Output of a DFT surrogate for possibly hypothetical materials (not first-principles results):

At the ML-r²SCAN level, amorphous tantalum aluminum zirconium oxide (Ta0.66Al0.26Zr0.08O2.2) (remark: a learned potential made the glass) shows a zero-frequency dielectric constant of 15.2. At the ML-r²SCAN level, a-SiMgON (23.2 at.% Si, 20.6 at.% Mg, 34.9 at.% O and 21.4 at.% N) (remark: a learned potential made the glass) shows a zero-frequency dielectric constant of 8.7. According to ML-r²SCAN, a-Te-Ti-Se (22 at.% Ti and 14 at.% Se, balance Te) (remark: a learned potential made the glass) has a zero-frequency dielectric constant of 27.7. According to ML-r²SCAN, a-Ge-S-Ga (32 at.% S and 20 at.% Ga, balance Ge) (remark: a learned potential made the glass) has a zero-frequency dielectric constant of 18.2. At the ML-r²SCAN level, amorphous Te82Pb18 oxide (remark: a learned potential made the glass) shows a zero-frequency dielectric constant of 23.7. According to ML-r²SCAN, a-In-Si-O (cation ratio In:Si = 92:8) (remark: a learned potential made the glass) has a zero-frequency dielectric constant of 15.3. At the ML-r²SCAN level, amorphous Sc46Y46Ta8 oxide (remark: a learned potential made the glass) shows a zero-frequency dielectric constant of 20.2. At the ML-r²SCAN level, a-Se-Sb (37 at.% Sb, balance Se) (remark: a learned potential made the glass) shows a zero-frequency dielectric constant of 27.9. According to ML-r²SCAN, a-SiNbZrON (24.6 at.% Si, 10.3 at.% Nb, 1.8 at.% Zr, 32.9 at.% O and 30.4 at.% N) (remark: a learned potential made the glass) has a zero-frequency dielectric constant of 11.4. At the ML-r²SCAN level, amorphous Ga53Sn47 oxide (remark: a learned potential made the glass) shows a zero-frequency dielectric constant of 13.3. According to ML-r²SCAN, a-Ge-Se-As (34 at.% Se and 15 at.% As, balance Ge) (remark: a learned potential made the glass) has a zero-frequency dielectric constant of 20.4. According to ML-r²SCAN, a-SiB1.36C1.64 (density 2.031 g/cm³) (remark: a learned potential made the glass) has a zero-frequency dielectric constant of 12.4. According to ML-r²SCAN, amorphous silicon boron titanium oxide (Si0.58B0.27Ti0.15O1.865) (remark: a learned potential made the glass) has a zero-frequency dielectric constant of 4.61. At the ML-r²SCAN level, amorphous Zn52Si30In18 oxide (remark: a learned potential made the glass) shows a zero-frequency dielectric constant of 10.3. At the ML-r²SCAN level, amorphous bismuth lead germanium oxide (Bi0.45Pb0.37Ge0.18O1.405) (remark: a learned potential made the glass) shows a zero-frequency dielectric constant of 20.2. According to ML-r²SCAN, amorphous zirconium hafnium niobium oxide (Zr0.53Hf0.39Nb0.08O2.04) (remark: a learned potential made the glass) has a zero-frequency dielectric constant of 22.1.